compound & symmetry & system & functional & result \\
\hline
MnGaGe & P4/nmm & (101) surface & ML-PBEsol & work function 4.6 eV \\
ClMoS4Tb & C2/c & - & ML-r²SCAN & conduction-band effective mass 1.3 m₀ \\